Estimates from a network trained on simulations for known or invented materials.

According to ML-HSE06 hybrid DFT, the point defect F_O in B1 MgO (remark: further charges may be stable) has a transition level above valence band (+1/0) of 6.4 eV.
According to ML-r2SCAN with HSE06 band edges, the point defect Si_Ga in ordered Ga0.75Al0.25P (#121) (remark: further charges may be stable) has a transition level above valence band (+1/0) of 2.2 eV.
According to ML-r2SCAN+rVV10 with HSE06 band edges, MgCu2(111) deposited on Sr2PdO3(001) (remark: this method failed a lab check) has an electron barrier of 0.5 eV.
According to ML-r2SCAN meta-GGA, LiMgAl4Pb6O16 (#160) has a bulk modulus of 133 GPa.
According to ML-r2SCAN+rVV10, YMgInS4 (#91) (at 300 K) has an isotopically pure lattice thermal conductivity of 6 W/(m K).
According to ML-r2SCAN meta-GGA, the amorphous SiO2/HfO2 interface with 10.9×10¹⁴ cations per cm² (50% Dy, 50% Sn) added as an oxide layer (remark: a learned potential made the glass; this method failed a lab check; the HfO2 is largely crystalline) has a threshold shift of -0.20 V.
According to ML-HSE06 hybrid DFT, TiLaVGa (#216) has a predicted band gap of 0.0 eV.
At the ML-r2SCANh level, Mg3AlCd2InO8 (P-1) shows an electronic permittivity of 3.5.